ML estimates for real and hypothetical materials (not first-principles results):

| formula | method | remark | result |
|---|---|---|---|
| a-Pd₀.₂₇Ga₀.₁₂Ge₀.₂₄S₀.₃₇ | ML-r²SCAN+D3 | a learned potential made the glass | predicted electronic gap not counting tail states 1.9 eV |
| amorphous Ti69Ta19La12 oxide | ML-r²SCAN | a learned potential made the glass | predicted band gap including tail states 3.0 eV |
| amorphous Ge16Ga14Se55Te15 | ML-HSE | a learned potential made the glass | predicted electronic gap not counting tail states 1.9 eV |
| a-Sb₀.₁₁Se₀.₂₄S₀.₆₅ | ML-HSE | a learned potential made the glass | predicted electronic gap not counting tail states 2.3 eV |
| a-SiMgOxNy (Si:Mg = 86:14, O:N = 81:19) | ML-HSE | a learned potential made the glass | predicted band gap including tail states 4.8 eV |
| amorphous La69Si31 oxide | ML-HSE | a learned potential made the glass | predicted band gap including tail states 5.3 eV |
| amorphous As73Al18Ti9 oxynitride with 7% N | ML-r²SCAN | a learned potential made the glass | predicted band gap including tail states 2.8 eV |
| amorphous As61Sc24Al15 oxide | ML-r²SCAN | a learned potential made the glass | predicted band gap including tail states 3.6 eV |
| amorphous Si56Mo27La17 oxide | ML-HSE | a learned potential made the glass | predicted band gap including tail states 4.5 eV |
| a-SiLaScOxNy (Si:La:Sc = 55:37:8, O:N = 70:30) | ML-r²SCAN | a learned potential made the glass | predicted band gap including tail states 3.3 eV |
| a-Si₀.₄La₀.₃₆Y₀.₁₄Al₀.₁O₁.₇ | ML-HSE | a learned potential made the glass | predicted band gap including tail states 5.7 eV |
| amorphous As61Y39 oxynitride with 11% N | ML-r²SCAN | a learned potential made the glass | predicted band gap including tail states 3.2 eV |